Neural-network predictions (not first-principles results)

La3RuSi in P-1 / ML-DFT-r2SCAN / product of resistivity and mean free path 31.3 ×10⁻¹⁶ Ω m²
Sc2Pd2Zr in P4/mbm / ML-DFT-r2SCAN / product of resistivity and mean free path 16.6 ×10⁻¹⁶ Ω m²
TiPd8Zn2 in C2/m / ML-DFT-r2SCAN / product of resistivity and mean free path 18.3 ×10⁻¹⁶ Ω m²
AuZrBi4 in Pm / ML-r2SCAN+rVV10 / product of resistivity and mean free path 21.5 ×10⁻¹⁶ Ω m²
Ca3Zn3Ti8 in Immm / ML-DFT-r2SCAN / product of resistivity and mean free path 30.7 ×10⁻¹⁶ Ω m²
Ti4AuSnC2 in P3m1 / ML-DFT-r2SCAN / product of resistivity and mean free path 16.8 ×10⁻¹⁶ Ω m²
Ta3MnB3 in Cmcm / ML-DFT-r2SCAN / product of resistivity and mean free path 19.7 ×10⁻¹⁶ Ω m²
HfPd2Ni in Fm-3m / ML-DFT-r2SCAN / product of resistivity and mean free path 15.6 ×10⁻¹⁶ Ω m²
Ba3GaTi2O9 in P-3m1 / ML-DFT-r2SCAN / product of resistivity and mean free path 42.3 ×10⁻¹⁶ Ω m²
Nb2OsB2 in P-3m1 / ML-DFT-r2SCAN / product of resistivity and mean free path 13.0 ×10⁻¹⁶ Ω m²
AgClSbGe4 in Imma / ML-DFT-r2SCAN / product of resistivity and mean free path 36.2 ×10⁻¹⁶ Ω m²
Sr3Ag2Pt in Cmmm / ML-DFT-r2SCAN / product of resistivity and mean free path 15.9 ×10⁻¹⁶ Ω m²
Mg2AuGa in C2/c / ML-DFT-r2SCAN / product of resistivity and mean free path 14.4 ×10⁻¹⁶ Ω m²
Zr2Rh3Au in P63/mmc / ML-DFT-r2SCAN / product of resistivity and mean free path 17.4 ×10⁻¹⁶ Ω m²
IrNiGe6 in P4/mmm / ML-DFT-r2SCAN / product of resistivity and mean free path 16.4 ×10⁻¹⁶ Ω m²
ZrSc7GaNi3Pt2 in P4mm / ML-DFT-r2SCAN / product of resistivity and mean free path 12.1 ×10⁻¹⁶ Ω m²
Pd4Rh4Ga in I4/mmm / ML-DFT-r2SCAN / product of resistivity and mean free path 8.0 ×10⁻¹⁶ Ω m²
La3Ir4Ga7 in C2/m / ML-DFT-r2SCAN / product of resistivity and mean free path 19.8 ×10⁻¹⁶ Ω m²
ScGa2Al6 in C2/m / ML-DFT-r2SCAN / product of resistivity and mean free path 10.7 ×10⁻¹⁶ Ω m²
Ti2Ir2Au in P4/mbm / ML-DFT-r2SCAN / product of resistivity and mean free path 14.1 ×10⁻¹⁶ Ω m²
CaNiAuIn2 in P4/nmm / ML-DFT-r2SCAN / product of resistivity and mean free path 13.2 ×10⁻¹⁶ Ω m²
Ba2Ir3In6 in P-62m / ML-DFT-r2SCAN / product of resistivity and mean free path 22.2 ×10⁻¹⁶ Ω m²
Sr2LaO3 in P31m / ML-DFT-r2SCAN / product of resistivity and mean free path 40.9 ×10⁻¹⁶ Ω m²
BaY4HfAs6 in P-3m1 / ML-DFT-r2SCAN / product of resistivity and mean free path 94 ×10⁻¹⁶ Ω m²
Mg3Pd2Al in Fd-3m / ML-DFT-r2SCAN / product of resistivity and mean free path 15.4 ×10⁻¹⁶ Ω m²
IrNb8Al2 in Immm / ML-DFT-r2SCAN / product of resistivity and mean free path 14.4 ×10⁻¹⁶ Ω m²
ScAgGaSn in Pmmm / ML-DFT-r2SCAN / product of resistivity and mean free path 13.9 ×10⁻¹⁶ Ω m²
ScHfGa6 in P4/mmm / ML-DFT-r2SCAN / product of resistivity and mean free path 11.9 ×10⁻¹⁶ Ω m²
CaYPd2Al4 in Amm2 / ML-r2SCAN+rVV10 / product of resistivity and mean free path 15.6 ×10⁻¹⁶ Ω m²
Be2IrO4 in I4/mmm / ML-DFT-r2SCAN / product of resistivity and mean free path 22.2 ×10⁻¹⁶ Ω m²
Mg3In10Ag3 in Pmm2 / ML-DFT-r2SCAN / product of resistivity and mean free path 13.4 ×10⁻¹⁶ Ω m²
La2Au2Cu in C2/m / ML-DFT-r2SCAN / product of resistivity and mean free path 19.2 ×10⁻¹⁶ Ω m²